Machine-learning estimates, not calculations

compound & theory & remark & result \\
\hline
Pnma Pd$_{3}$B (001)/P6$_{3}$/mmc Ti$_{2}$GaC (0001) & estimated r2SCAN+rVV10 & - & work of separation (WoS) 4.4 J m-2 \\
P-3m1 ThCu$_{2}$P$_{2}$ (10-11)/P-3m1 MgCl$_{2}$ (0001) & estimated r2SCAN+rVV10 & - & work of separation (WoS) 0.3 J m-2 \\
Cmcm HfGe$_{2}$ (010)/Fm-3m InTe (110) & estimated r2SCAN+rVV10 & - & work of separation (WoS) 1.3 J m-2 \\
R-3m CuGaO$_{2}$ (01-12)/I-42d CdSnP$_{2}$ (100) & estimated r2SCAN+rVV10 & - & work of separation (WoS) 0.7 J m-2 \\
Im-3m Nb (100)/Fd-3m Si (100) & estimated r2SCAN+rVV10 & this method failed a lab check: work of separation & work of separation (WoS) 4.3 J m-2 \\
R-3m Bi$_{4}$Se$_{3}$ (0001)/P6$_{3}$/mmc Li$_{3}$P (10-10) & estimated r2SCAN+rVV10 & this method failed a lab check: work of separation & work of separation (WoS) 0.4 J m-2 \\
Fm-3m Co (111)/Fm-3m Pd (111) & estimated r2SCAN+rVV10 & - & work of separation (WoS) 3.9 J m-2 \\
I4/mcm Cr$_{5}$B$_{3}$ (112)/Fm-3m TaC (100) & estimated r2SCAN+rVV10 & - & work of separation (WoS) 3.7 J m-2 \\
I-4 ZnIn$_{2}$Se$_{4}$ (100)/P4/nmm LaSF (001) & estimated r2SCAN+rVV10 & - & work of separation (WoS) 0.3 J m-2 \\
Fd-3m PrPt$_{2}$ (100)/Fm-3m ZrB$_{12}$ (100) & estimated r2SCAN+rVV10 & - & work of separation (WoS) 3.8 J m-2 \\
Pnma BaCu$_{2}$S$_{2}$ (101)/Fm-3m Na$_{2}$Se (111) & estimated r2SCAN+rVV10 & - & work of separation (WoS) 0.3 J m-2 \\
Pm-3n V$_{3}$Si (110)/I4$_{1}$/a BaAu$_{2}$O$_{4}$ (112) & estimated r2SCAN+rVV10 & this method failed a lab check: work of separation & work of separation (WoS) 6.4 J m-2 \\
Nb(110) on MoO2(−101) (tugarinovite structure) & estimated r2SCAN+rVV10 & this method has passed no lab check, and failed one on pairs that react & interfacial cleavage energy 3.3 J m-2 \\
Fm-3m Pd (100)/Fm-3m Cu (111) & estimated r2SCAN+rVV10 & - & work of separation (WoS) 3.6 J m-2 \\
Pm-3m HoMg (100)/I4/mmm Sr$_{2}$TiO$_{4}$ (001) & estimated r2SCAN+rVV10 & this method failed a lab check: work of separation & work of separation (WoS) 2.4 J m-2 \\
Fm-3m Rh(110) on Cmcm YGe3(010) & estimated r2SCAN+rVV10 & - & work of separation (WoS) 4.7 J m-2 \\